RbBi(TeO3)2 (space group Pnma) / ML-hybrid DFT (HSE06) / predicted energy gap: 3.93 eV
Li2GdIO6 (space group R-3) / ML-hybrid DFT (HSE06) / predicted energy gap: 4.81 eV
LaCoHf2N4 (space group Immm) / ML-hybrid DFT (HSE06) / predicted energy gap: 0.00 eV
Ca2Au9Bi (space group R-3m) / ML-hybrid DFT (HSE06) / predicted energy gap: 0.00 eV
Ca2FeSb2O6 (space group C2/m) / ML-hybrid DFT (HSE06) / predicted energy gap: 1.74 eV
RhSn10Si4SbO32 (space group Cm) / ML-hybrid DFT (HSE06) / predicted energy gap: 2.37 eV
BaAl2Se4 (space group I422) / ML-hybrid DFT (HSE06) / predicted energy gap: 3.93 eV
CrGe2 (space group I4/mmm) / ML-hybrid DFT (HSE06) / predicted energy gap: 0.00 eV
Cs3La2NpSe6 (space group P-4m2) / an ML model of an optimally tuned hybrid with spin-orbit coupling / predicted energy gap: 2.31 eV
CaFe2MoO4 (space group C2/c) / ML-hybrid DFT (HSE06) / predicted energy gap: 1.95 eV
Cr3TeCl8 (space group C222) / ML-hybrid DFT (HSE06) / predicted energy gap: 1.45 eV
Nb6Fe2Ni2O19 (space group Pmn2_1) / ML-hybrid DFT (HSE06) / predicted energy gap: 2.02 eV
TiV4Cr2O12 (space group P-1) / ML-hybrid DFT (HSE06) / predicted energy gap: 2.06 eV
AlV2O2(BO3) (space group Pbam) / ML-hybrid DFT (HSE06) / predicted energy gap: 2.97 eV
Ba3SnIrO7 (space group I4mm) / ML-hybrid DFT (HSE06) / predicted energy gap: 0.21 eV
ordered Al1.5In0.5AuBrF2 (space group P6_3/mmc) / an ML model of an optimally tuned hybrid with spin-orbit coupling / predicted energy gap: 2.00 eV